Machine-learning estimates, not calculations

According to surrogate HSE06, Cd at a Zr site beside Ag substituting for Zr in Hf0.5Zr0.5O2 in hafnia's polar orthorhombic form, with Hf and Zr in alternate (001) planes has a binding energy when E_F lies at the host's own trapped hole's level of 0.5 eV.
At the ML-HSE06 hybrid DFT level, a defect pair of a P-on-Se substitution and an interstitial vanadium atom in 2H-tungsten diselenide (remark: shallow levels aren't counted) shows a (+/0) donor level above the valence band of 1.23 eV.
At the ML-HSE06 level, a nearest-neighbor pair of a Se_O substitution and a Be atom occupying an In site in bixbyite In2O3 (space group Ia-3) shows a complex binding energy with E_F at mid-gap of 2.48 eV.
According to ML-estimated HSE06, a complex of a Cu interstitial and a Na interstitial in sapphire (Al2O3) has a binding energy for all-neutral constituents of 2.53 eV.
According to ML-HSE06, the 1NN complex of Hf at a site normally held by Ge with a single Ti atom replacing Ge in alpha-quartz GeO2 (space group P3121) (remark: shallow levels aren't counted) has a (+1/0) level measured from the valence band maximum of 0.59 eV.
At the surrogate HSE06 level, Cu replacing a Hf atom paired with a F atom at an interstitial site in monoclinic HfO2 (remark: shallow levels aren't counted) shows a (-2/-3) level measured from the valence band maximum of 2.72 eV.
At the ML-estimated HSE06 level, the B_Mg-Cu_Mg complex in periclase (MgO) (remark: shallow levels aren't counted) shows a distance of the +1/0 level below the conduction band of 3.41 eV.
According to ML-estimated HSE06, La on Zn's site next to Re on Zn's site in crystalline InGaZnO4, with Ga and Zn ordered in rows has a charge-conserving binding energy for La_Zn(+1) + Re_Zn(+2) → La_Zn–Re_Zn(+3) of -0.47 eV.